# Surrogate-model predictions for known or invented materials

ML-r2SCAN meta-GGA predicts that a (01$\bar{1}$2)-oriented surface of PtAu$_3$H [No. 160] has a surface energy σ of 0.87 J/m².